Estimated by a model fitted to DFT

rutile (TiO2), W_{Ti}–Be_{Ti} complex / estimated HSE06 / complex binding energy for (Be_{Ti}–W_{Ti})^+3 formed from Be_{Ti}^+1 + W_{Ti}^+2 (isolated defects minus complex) 0.18 eV
monoclinic HfO2, diffusion of interstitial N, triply negative / surrogate r2SCAN / migration barrier 2.33 eV
orthorhombic Si2N2O, diffusion of interstitial Pd, doubly positive / estimated HSE06 / migration barrier 0.59 eV
3C-SiC (space group F-43m, #216), V_{Si}–Pd_{Si} complex / surrogate HSE06 / complex binding energy for (Pd_{Si}–V_{Si})^0 formed from Pd_{Si}^0 + V_{Si}^0 (isolated defects minus complex) 0.8 eV
LaAlO3 (space group R-3c), Fe migration by the interstitial mechanism, rhombohedral, charge 0 / ML-HSE06 / migration barrier 1.29 eV
ZnGaInO4 (space group P2/m, #10), Sc_{Ga}–Re_{Ga} complex, an ordered alloy / estimated HSE06 (remark: shallow levels aren't counted) / ε(+3/+4) − E_v 1.21 eV
m-ZrO2, V_{Zr}–Ni_{Zr} complex / ML-predicted HSE06 (remark: shallow levels aren't counted) / ε(-6/-4) − E_v 2.59 eV
rutile SnO2, Ni_{i}–C_{O} complex / ML-predicted HSE06 (remark: shallow levels aren't counted) / ε(+2/+4) − E_v 1.37 eV